According to ML-r2SCAN meta-GGA, the (001) surface of MgSiP2 [I-42d] has an occupied surface-state level above the bulk VBM of 0.73 eV.
According to ML-r2SCAN meta-GGA, the (100) surface of BaY2Si2O7F2 [P-1] has an occupied surface-state level above the bulk VBM of 0.483 eV.
According to ML-r2SCAN meta-GGA, the (012) surface of Na3InSe3 [P21/c] has an occupied surface-state level above the bulk VBM of 0.207 eV.
According to ML-r²SCAN+U, Ca$_2$ZrO$_4$ (116) [I4/mmm] has an occupied surface-state level above the bulk VBM of 0.224 eV.
According to ML-r2SCAN meta-GGA, Eu$_2$NbSbO$_8$ (101) [I4$_1$/amd] has an occupied surface-state level above the bulk VBM of 0.185 eV.
At the ML-r2SCAN meta-GGA level, YZnAsO (101) [P4/nmm] shows an occupied surface-state level above the bulk VBM of 0.229 eV.
At the ML-r²SCAN+U level, FeTiB$_2$O$_6$ (105) [Immm] shows an occupied surface-state level above the bulk VBM of 0.331 eV.
According to ML-r2SCAN meta-GGA, the (10-10) surface of Na2BaMg(PO4)2 [P-3] has an occupied surface-state level above the bulk VBM of 0.476 eV.